Output of a DFT surrogate for known or invented materials (not simulated directly).

We ran ML-HSE06 on an O-on-Bi antisite defect in rhombohedral BiO3Sc (R3c, #161) (remark: further charges may be stable) and found that its charge-state transition level (0/1+) referenced to the VBM is 1.0 eV. We ran ML-r2SCAN+rVV10 on a Nb2Se(001)/BaSi2O5(100) junction, coincidence cell 2 (remark: this method failed a lab check) and found that its work of interfacial separation is 0.4 J/m2. When an O vacancy in tetragonal Na2O4Sr (I-42d, #122) (at the defect's most favorable μ limit) is calculated with ML-r2SCAN with HSE06 band edges (remark: further charges may be stable), the formation energy (EF = Eg/2) is 0.4 eV. When rhombohedral At2Eu (R-3m, #166) is calculated with ML-r2SCAN+rVV10, the effective mass of a hole (m*h) is 20 m_0. When monoclinic CdMg2P3S3Y3 (P2_1/m, #11) is calculated with ML-r²SCAN, the electron effective mass is 0.5 m_0. We ran ML-r2SCAN+rVV10 with HSE06 band edges on the 1L-α-In2Se3 (tetrahedral In down)/TiS2 interface (remark: this method failed a lab check) and found that its n-type Schottky barrier is 1.4 eV. We ran ML-r2SCAN+rVV10 on the (10-11) surface of Cu (R-3m) and found that its WF is 4.7 eV. When Ag(001) on NbB(111) (CrB structure) is calculated with ML-r2SCAN+rVV10 (remark: this method failed a lab check), the work of separation (WoS) is 2.5 J/m2.